amorphous Co₀.₆₁Ni₀.₂₆B₀.₁₃ by ML-r2SCAN (remark: a learned potential made the glass) → material density 8.58 g/cc
amorphous Ga₀.₃₈Zn₀.₃₂Si₀.₃O₁.₄₉ by ML-r2SCAN+rVV10 (remark: a learned potential made the glass) → material density 4.21 g/cc
amorphous Se₀.₅₈Ge₀.₂₁Ga₀.₂₁ by ML-r2SCAN+rVV10 (remark: a learned potential made the glass) → material density 4.68 g/cc
amorphous Ta₀.₈₆In₀.₁₄ by ML-r2SCAN+rVV10 (remark: a learned potential made the glass) → material density 14.88 g/cc
amorphous Si₀.₅₆Ge₀.₂₅B₀.₁₉O₁.₉₁ by ML-r2SCAN+rVV10 (remark: a learned potential made the glass) → material density 2.54 g/cc
amorphous Co₀.₃₇P₀.₃₁Fe₀.₂₄Si₀.₀₈ by ML-r2SCAN (remark: a learned potential made the glass) → material density 6.90 g/cc
amorphous Fe₀.₄₂Cu₀.₂₉Ta₀.₂₃Zn₀.₀₆ by ML-r2SCAN (remark: a learned potential made the glass) → material density 10.96 g/cc
amorphous Ge40Si38Al22 oxynitride with 38% N by ML-r2SCAN+rVV10 (remark: a learned potential made the glass) → material density 3.55 g/cc
amorphous Zn86Sn14 oxide by ML-r2SCAN+rVV10 (remark: a learned potential made the glass) → material density 5.81 g/cc
amorphous Mg59In21Zn11H9 oxide by ML-r2SCAN+rVV10 (remark: a learned potential made the glass) → material density 4.38 g/cc
amorphous Ni₀.₆₄B₀.₂₈W₀.₀₈ by ML-r2SCAN (remark: a learned potential made the glass) → material density 9.57 g/cc
amorphous Ni74W26 by ML-r2SCAN (remark: a learned potential made the glass) → material density 12.78 g/cc
amorphous Se₀.₅₈As₀.₂₇Ge₀.₁₅ by ML-r2SCAN+rVV10 (remark: a learned potential made the glass) → material density 4.29 g/cc
amorphous Zr65Al35 oxide by ML-r2SCAN+rVV10 (remark: a learned potential made the glass) → material density 4.85 g/cc
amorphous Fe₀.₅₄Ni₀.₂₆P₀.₂ by ML-r2SCAN (remark: a learned potential made the glass) → material density 7.44 g/cc
amorphous Si91Mg9 oxynitride with 35% N by ML-r2SCAN+rVV10 (remark: a learned potential made the glass) → material density 2.63 g/cc
amorphous Se₀.₃₁Sn₀.₂₄S₀.₂₃Te₀.₂₂ by ML-r2SCAN+rVV10 (remark: a learned potential made the glass) → material density 4.72 g/cc
amorphous Co₀.₇P₀.₂₇Ga₀.₀₃ by ML-r2SCAN (remark: a learned potential made the glass) → material density 7.83 g/cc
amorphous hafnium zirconium oxynitride (Hf₀.₇₇Zr₀.₂₃O₀.₇₀₆N₀.₈₆₃) by ML-r2SCAN+rVV10 (remark: a learned potential made the glass) → material density 9.10 g/cc
amorphous Zn₀.₄₆Sn₀.₂₇Na₀.₁₆Ga₀.₁₁O₁.₂₅ by ML-r2SCAN+rVV10 (remark: a learned potential made the glass) → material density 5.55 g/cc
amorphous Te₀.₆₈Si₀.₃₂ by ML-r2SCAN+rVV10 (remark: a learned potential made the glass) → material density 4.40 g/cc
amorphous La₀.₅₅Zr₀.₄₅O₁.₇₂ by ML-r2SCAN+rVV10 (remark: a learned potential made the glass) → material density 5.91 g/cc
amorphous Ta₀.₇₈La₀.₁₁Al₀.₀₆Ca₀.₀₅Ox by ML-r2SCAN+rVV10 (remark: a learned potential made the glass) → material density 7.16 g/cc
amorphous Sb26Ge17Sn9Te48 by ML-r2SCAN+rVV10 (remark: a learned potential made the glass) → material density 5.85 g/cc